Crystal  Symmetry  Theory  Predicted volume deformation potential of the minimum direct band gap [eV]
Ba2Li2Ge4O11  P-1, no. 2  ML-r2SCAN  -2.17
Ca3Ga2Sb4  C2/c, no. 15  ML-r2SCAN+rVV10  1.35